# Output of a DFT surrogate for materials that may not exist

[ML-HSE06 hybrid DFT] Ag5LuBa2S6 (C2/m, monoclinic): estimated band-gap energy = 2.26 eV
[ML-r2SCAN meta-GGA] Pt2Ag2Ce(110) surface (I4/mmm, tetragonal): work function Φ = 3.84 eV
[ML-r²SCAN+U and HSE06] NaIn2GaAg2O6 (P-4): electronic contribution to the dielectric constant = 4.15
[ML-r2SCAN meta-GGA] FeLa2Si4P14 (C2, monoclinic), at 300 K: κL (isotopically pure) = 5.6 W/m·K
[ML-HSE06 hybrid DFT] LaZr6C4 (Cmcm): estimated band-gap energy = 0.00 eV
[ML-r²SCAN+rVV10] Zn4CoBa2(001) surface (I4/mmm, tetragonal): work function Φ = 2.16 eV
[an ML model of the study of a defect (r²SCAN, against HSE06's band edges)] zinc aluminate (Fd-3m, cubic), Br interstitial (Br_{i}) (remark: further charges may be stable): mid-gap defect formation energy in the most favourable chemical-potential limit = 8.62 eV
[ML-HSE06, on the structure from r²SCAN+U] FeMgP2O7 (C2, monoclinic): electronic contribution to the dielectric constant = 2.83
[ML-r²SCAN+U] Co5Mn2Ti3O15 (P1, triclinic): shear modulus G = 72 GPa
[ML-RPBE] FeNi7As8Se8 (P213), (100) surface: DFT-RPBE adsorption energy E_ads of H = 0.10 eV
[ML-r2SCAN meta-GGA] AlHf9K3N14 (P-1, triclinic), neutral N vacancy (V_{N}), N-rich: E_form = 3.81 eV
[ML-r2SCAN meta-GGA] HoCr4Ge6Pt2 (P-31m, trigonal): shear modulus G = 68 GPa
[ML-r2SCAN meta-GGA] zirconium (P6/mmm, hexagonal), isolated Cr impurity: solution enthalpy referenced to the pure solute element = 0.77 eV
[ML-r2SCAN meta-GGA] Ni2P on AlN(10-10): interfacial energy γ = 1.86 J/m^2
[ML-r²SCAN+rVV10] yttrium metaborate(10-14) surface (R-3c, rhombohedral): ionization energy = 6.92 eV
[ML-r2SCAN meta-GGA] Pb3Mo–zirconia interface (remark: a learned potential made the glass; this method failed a lab check): Φm,eff = 4.14 eV